Machine-learning estimates, not calculations

| crystal | theory | remark | interfacial work of separation [J/m^2] |
|---|---|---|---|
| Fm-3m PtIn2(111) on Fm-3m RbF(100) | surrogate r2SCAN+rVV10 | this method failed a lab check: work of separation | 0.47 |
| Pm-3m ScPd3(111) on I-42m Cu2HgGeS4(103) | surrogate r2SCAN+rVV10 | this method failed a lab check: work of separation | 1.78 |
| P6_3/mmc AgAlO2 (10-10)/Fm-3m SrF2 (110) interface | surrogate r2SCAN+rVV10 | - | 0.64 |
| interface between Ag (001) and ZrSi2 (001) (C49 type) | surrogate r2SCAN+rVV10 | this method has passed no lab check, and failed one on pairs that react | 2.08 |
| Pm-3m RuAl (100)/C2/m Ni3Sn4 (100) interface | surrogate r2SCAN+rVV10 | - | 4.03 |
| Pm-3n V3Ge (110)/Fd-3m LaRh2 (111) interface | surrogate r2SCAN+rVV10 | - | 3.73 |
| P63/mmc VP(10-10) on I-4 Cu2ZnGeTe4(100) | surrogate r2SCAN+rVV10 | this method failed a lab check: work of separation | 1.23 |
| Pm-3m Sc3InN(110) on P4/mmm MnIr(112) | surrogate r2SCAN+rVV10 | - | 3.13 |
| Pnma Pt2Ge3 (100)/Pmmn CuTe (001) interface | surrogate r2SCAN+rVV10 | - | 1 |
| P-3m1 NiTe2 (0001)/Fm-3m Co (111) interface | surrogate r2SCAN+rVV10 | - | 2.07 |
| Fddd TiSi2 (001)/Pm-3m PrCd (111) interface | surrogate r2SCAN+rVV10 | - | 2.22 |
| P6_3/mcm Zr5Al3C (10-10)/Pnma YScO3 (100) interface | surrogate r2SCAN+rVV10 | this method failed a lab check: work of separation | 1.95 |
| F-43m ScPtSb (110)/P4/nmm CaHBr (001) interface | surrogate r2SCAN+rVV10 | - | 0.35 |
| Pnma ZrGe (010)/P6/mmm ZrB2 (11-20) interface | surrogate r2SCAN+rVV10 | - | 4.02 |
| Pm-3m TmTl (110)/Pm-3m TmMg (100) interface | surrogate r2SCAN+rVV10 | - | 2.11 |
| C2/m CoGe (110)/P6_3mc InN (0001)A interface | surrogate r2SCAN+rVV10 | this method failed a lab check: work of separation | 2.63 |